Output of a DFT surrogate

| Crystal | Space group | Case | Theory | Remark | Result |
|---|---|---|---|---|---|
| amorphous La0.42Al0.32Na0.26O1.24 | - | - | ML-r2SCAN with HSE06's shift | a learned potential made the glass; this method failed a lab check | estimated Tauc gap 5.19 eV |
| Pt4GaTiCa(110) surface | Pm-3m, No. 221 | - | ML-r²SCAN | - | work function 3.80 eV |
| Fm-3m Ni(100) on Pm-3m Mg3NF3(100) | - | - | ML-r2SCAN+rVV10 with HSE06 band edges | this method failed a lab check | electron barrier 2.47 eV |
| TaB/AlGaSb2(110) Schottky contact | - | - | ML-r²SCAN | - | interface energy 1.76 J/m² |
| In0.875Ga0.125As0.875Sb0.125/GaAs0.5Sb0.5 on InP(001) | - | - | ML-HSE06 + SOC | this method failed a lab check | hole barrier from the first layer into the second -0.08 eV |
| CaAt2 | P-3m1, No. 164 | - | ML-r2SCAN+rVV10 | without LO-TO splitting | highest zone-center phonon frequency 194 cm-1 |
| SnRh4Ni2Ge(104) surface | P4/mmm, No. 123 | - | ML-r²SCAN | - | work function 4.72 eV |
| Mn3Ge | P4mm, No. 99 | neutral Ge vacancy, μ_Ge at the Ge-rich limit | ML-r²SCAN | - | formation energy 2.15 eV |
| amorphous SiAlOxNy (Si:Al = 50:50, O:N = 77:23) | - | - | ML-r²SCAN | a learned potential made the glass | estimated gap with tail states 3.64 eV |
| SiFe5 | Cmmm | (010) surface | ML-r²SCAN | - | surface energy 2.28 J/m2 |
| amorphous Sn22As30Sb10Se38 | - | - | ML-r2SCAN with HSE06's shift | a learned potential made the glass; this method failed a lab check | estimated Tauc gap 0.65 eV |
| Pd(111) on CaTiO3(100) (orthorhombic perovskite structure) | - | - | ML-r2SCAN+rVV10 with HSE06 band edges | - | electron barrier 0.63 eV |